Values estimated by a neural network for possibly hypothetical materials

KInSe2 (potassium indium selenide) [Pbca] by ML-r2SCAN => magnetic moment 0.00 Bohr magnetons per atom
Mg11Si7O22N2 [P1] by ML-r2SCAN => magnetic moment 0.00 Bohr magnetons per atom